Approximate values from a learned model

We ran ML-r²SCAN with HSE06's shift on amorphous Si75Al11P9Ta5 oxide (remark: a learned potential made the glass; this method failed a lab check) and found that its estimated Tauc gap energy ET is 6.02 eV. When amorphous Nb44Ti37Er13Zr6 oxide is calculated with ML-r²SCAN with HSE06's shift (remark: a learned potential made the glass; this method failed a lab check), the estimated Tauc gap energy ET is 4.17 eV. When a-B47Ge19Te34 is calculated with ML-r²SCAN with HSE06's shift (remark: a learned potential made the glass; this method failed a lab check), the estimated Tauc gap energy ET is 1.19 eV. When amorphous Hf40Zr26Si21Ta13 oxide is calculated with ML-r²SCAN with HSE06's shift (remark: a learned potential made the glass; this method failed a lab check), the estimated Tauc gap energy ET is 5.17 eV. We ran ML-r²SCAN with HSE06's shift on a-Hf0.8Ta0.2OxNy (N/(N+O) = 0.5) (remark: a learned potential made the glass; this method failed a lab check) and found that its estimated Tauc gap energy ET is 3.15 eV. When a-Ga4In10Te86 is calculated with ML-r²SCAN with HSE06's shift (remark: a learned potential made the glass; this method failed a lab check), the estimated Tauc gap energy ET is 0.61 eV. We ran ML-r²SCAN with HSE06's shift on a-In24Sb21Se37Te18 (remark: a learned potential made the glass; this method failed a lab check) and found that its estimated Tauc gap energy ET is 0.95 eV. We ran ML-r²SCAN with HSE06's shift on amorphous Si63Mo30P7 oxide (remark: a learned potential made the glass; this method failed a lab check) and found that its estimated Tauc gap energy ET is 4.36 eV. We ran ML-r²SCAN with HSE06's shift on a-Zr0.92Al0.07La0.01OxNy (N/(N+O) = 0.2) (remark: a learned potential made the glass; this method failed a lab check) and found that its estimated Tauc gap energy ET is 3.66 eV. We ran ML-r²SCAN with HSE06's shift on amorphous Al49Se51 (remark: a learned potential made the glass; this method failed a lab check) and found that its estimated Tauc gap energy ET is 2.25 eV. When a-Ta2O5-Ga2O3 (41 mol% Ga2O3, balance Ta2O5) is calculated with ML-r²SCAN with HSE06's shift (remark: a learned potential made the glass; this method failed a lab check), the estimated Tauc gap energy ET is 4.85 eV. We ran ML-r²SCAN with HSE06's shift on a-As14Ge13Te73 (remark: a learned potential made the glass; this method failed a lab check) and found that its estimated Tauc gap energy ET is 0.64 eV. When a-Li2O-SiO2-B2O3 (32.6 mol% Li2O and 18.9 mol% B2O3, balance SiO2) is calculated with ML-r²SCAN with HSE06's shift (remark: a learned potential made the glass; this method failed a lab check), the estimated Tauc gap energy ET is 6.90 eV. When a-Y0.86Ta0.14O1.64 is calculated with ML-r²SCAN with HSE06's shift (remark: a learned potential made the glass; this method failed a lab check), the estimated Tauc gap energy ET is 5.12 eV. We ran ML-r²SCAN with HSE06's shift on amorphous Au73W21B6 oxide (remark: a learned potential made the glass; this method failed a lab check) and found that its estimated Tauc gap energy ET is 3.24 eV. We ran ML-r²SCAN with HSE06's shift on amorphous Si61B23Ba16 oxynitride with 14% N (remark: a learned potential made the glass; this method failed a lab check) and found that its estimated Tauc gap energy ET is 5.75 eV. We ran ML-r²SCAN with HSE06's shift on a-BaO-Sc2O3 (29.9 mol% Sc2O3, balance BaO) (remark: a learned potential made the glass; this method failed a lab check) and found that its estimated Tauc gap energy ET is 4.54 eV. When glassy Si–Ca–La–O (27.6 at.% Si, 4.2 at.% Ca, 3.5 at.% La and 64.7 at.% O) is calculated with ML-r²SCAN with HSE06's shift (remark: a learned potential made the glass; this method failed a lab check), the estimated Tauc gap energy ET is 6.67 eV. We ran ML-r²SCAN with HSE06's shift on a-Ge9In11S27Ti53 (remark: a learned potential made the glass; this method failed a lab check) and found that its estimated Tauc gap energy ET is 2.63 eV. When a-Si0.68Sr0.32OxNy (N/(N+O) = 0.35) is calculated with ML-r²SCAN with HSE06's shift (remark: a learned potential made the glass; this method failed a lab check), the estimated Tauc gap energy ET is 5.04 eV. When amorphous Al58Zn23W19 oxide is calculated with ML-r²SCAN with HSE06's shift (remark: a learned potential made the glass; this method failed a lab check), the estimated Tauc gap energy ET is 4.37 eV. When a-As36Ge24Se40 is calculated with ML-r²SCAN with HSE06's shift (remark: a learned potential made the glass; this method failed a lab check), the estimated Tauc gap energy ET is 1.16 eV. When amorphous Zr53Te38As9 oxide is calculated with ML-r²SCAN with HSE06's shift (remark: a learned potential made the glass; this method failed a lab check), the estimated Tauc gap energy ET is 4.04 eV. When a-Zr0.77Ta0.17Ti0.06O2.085 is calculated with ML-r²SCAN with HSE06's shift (remark: a learned potential made the glass; this method failed a lab check), the estimated Tauc gap energy ET is 4.68 eV. We ran ML-r²SCAN with HSE06's shift on a-In2O3-Ga2O3-GeO2-SnO2 (18.6 mol% GeO2, 16.1 mol% Ga2O3 and 11.9 mol% SnO2, balance In2O3) (remark: a learned potential made the glass; this method failed a lab check) and found that its estimated Tauc gap energy ET is 2.34 eV. When a-As51Ge13Sb14Te22 is calculated with ML-r²SCAN with HSE06's shift (remark: a learned potential made the glass; this method failed a lab check), the estimated Tauc gap energy ET is 0.52 eV. We ran ML-r²SCAN with HSE06's shift on a-As26Se74 (remark: a learned potential made the glass; this method failed a lab check) and found that its estimated Tauc gap energy ET is 1.53 eV. When a-Ge61S31Se8 is calculated with ML-r²SCAN with HSE06's shift (remark: a learned potential made the glass; this method failed a lab check), the estimated Tauc gap energy ET is 0.59 eV. We ran ML-r²SCAN with HSE06's shift on a-Hf0.79Y0.21OxNy (N/(N+O) = 0.44) (remark: a learned potential made the glass; this method failed a lab check) and found that its estimated Tauc gap energy ET is 3.33 eV. We ran ML-r²SCAN with HSE06's shift on a-GeO2-Ga2O3 (33.3 mol% Ga2O3, balance GeO2) (remark: a learned potential made the glass; this method failed a lab check) and found that its estimated Tauc gap energy ET is 3.76 eV. When amorphous Ta47N23Te17Al13 oxide is calculated with ML-r²SCAN with HSE06's shift (remark: a learned potential made the glass; this method failed a lab check), the estimated Tauc gap energy ET is 4.17 eV. We ran ML-r²SCAN with HSE06's shift on a-HfO2-MgO-SiO2 (18 mol% MgO and 14 mol% SiO2, balance HfO2) (remark: a learned potential made the glass; this method failed a lab check) and found that its estimated Tauc gap energy ET is 5.68 eV.